# Approximate values from a learned model for materials that may not exist (not calculations)

Rh<sub>2</sub>Ge in contact with O-terminated diamond(001) / ML-r²SCAN / interface energy E<sub>int</sub>: -0.58 J m-2
MgCuO2 (#194), at a temperature of 300 K / ML-r2SCAN+U / lattice thermal conductivity κ<sub>l</sub> in the absence of isotopic disorder: 29.0 W/(m·K)
Pt<sub>2</sub>Sn<sub>3</sub> in contact with Ge(001) / ML-r²SCAN / interface energy E<sub>int</sub>: 0.68 J m-2
TiCrO5 (C2/m) / ML-r2SCAN+rVV10 / ΔE<sub>f</sub>: -2.37 eV/atom
bismuth vanadate (Cc) / ML-r²SCAN / ε<sub>inf</sub>: 5.28
film of ZrGe<sub>2</sub>(010) on rhombohedral Al<sub>2</sub>O<sub>3</sub>(01-12), lattice match 2 / ML-r2SCAN+rVV10 with HSE06 band edges (remark: this method failed a lab check) / n-type Schottky barrier height: 3.32 eV
amorphous Ge-As-Si-Se (32 at.% As, 20 at.% Si and 6 at.% Se, balance Ge) / ML-r2SCAN+D3 (remark: a learned potential made the glass) / energy of formation per atom: -0.08 eV/atom
Br<sub>6</sub>InRb (110) (P1) / ML-r2SCAN+rVV10 / surface energy σ: 0.14 J m-2
Ca<sub>2</sub>GeS<sub>6</sub>Sc<sub>4</sub>Te<sub>3</sub> (Ama2) / ML-DD-r2SCANH with spin-orbit coupling / estimated band-gap energy: 1.57 eV
V<sub>3</sub>Sn in contact with InAlAs<sub>2</sub>(110) / ML-r2SCAN with HSE06 band edges (remark: this method failed a lab check) / n-type Schottky barrier height: 0.49 eV
O<sub>6</sub>SrTeTi (P312), point defect V<sub>O</sub><sup>0</sup>, O-rich / ML-r²SCAN / formation energy: 2.82 eV
Br<sub>6</sub>H<sub>2</sub>Se (001) (C2/c) / ML-r2SCAN+rVV10 / surface energy σ: 0.14 J m-2
Mg2ICl3 (P-3m1) / ML-r2SCAN+rVV10 / conduction-band effective mass: 0.39 m_e
CsLiCl2 (C2/c) / ML-r2SCAN and r2SCAN+rVV10 / static dielectric constant: 5.95
cesium auride (001) (Cmcm) / ML-r²SCAN / surface energy σ: 0.20 J m-2
P4/mmm TiAlN2(001) [rock salt (100)] on I-43d Bi4Si3O12(110) / ML-r2SCAN+rVV10 with HSE06 band edges (remark: this method failed a lab check) / n-type Schottky barrier height: 1.60 eV